Machine-learning estimates, not calculations

| crystal | symmetry | system | functional | result |
|---|---|---|---|---|
| germanium | - | +1 state of Ni on the Ge site paired with a Ge vacancy | estimated HSE06 | migration barrier 0.85 eV |
| ZnTe | - | diffusing Hf interstitials [+2], zinc-blende | estimated HSE06 | migration barrier 1.53 eV |
| rutile TiO2 | - | +4 state of W(i) | ML-estimated r2SCAN | long-range migration barrier 1.75 eV |
| diamond | - | Pd(i) in the +2 charge state | ML-r2SCAN | diffusion barrier 3.22 eV |
| ZnO | P63mc | Ti atom at an interstitial site [+2], wurtzite | ML-r2SCAN | kinetic barrier to long-range diffusion 1.08 eV |
| HfO2 | - | N(O) diffusing via V(O) in the +3 charge state, polar orthorhombic | surrogate r2SCAN | diffusion barrier 1.18 eV |
| SiC | P63mc | vacancy-mediated zinc diffusion, 4H, on Si's site, paired with a vacancy of Si, charge -2 | ML-HSE06 | migration energy 3.65 eV |
| GeO2 | - | interstitially diffusing N [-3], rutile | ML-r2SCAN | migration barrier 1.67 eV |